Machine-learning estimates, not calculations

[ML-predicted HSE06] beta-gallium(III) oxide, defect pair of a Sn substitutional on Ga and a N substitutional on O (remark: shallow levels aren't counted): transition level (2+/5+) above Ev = 0.55 eV
[ML-HSE06] monoclinic HZO (HfZrO4) [Pc, #7], defect pair of a W substitutional on Zr and a Ge substitutional on Zr, atomically ordered alloy (remark: shallow levels aren't counted): triple acceptor level (3-/2-) above Ev = 5.03 eV
[ML-estimated HSE06] alpha-aluminum oxide, defect pair of a C substitutional on O and a Be substitutional on Al (remark: shallow levels aren't counted): transition level (-/+) above Ev = 3.7 eV
[ML-estimated HSE06] 4H-SiC [P63mc], Ge on C's site next to Zn on Si's site (remark: shallow levels aren't counted): double acceptor level (2-/-) above Ev = 2.08 eV
[ML-predicted HSE06] diamond cubic Si [Fd-3m], Ag on Si's site next to P on Si's site (remark: shallow levels aren't counted): donor level (0/+) above Ev = 0.31 eV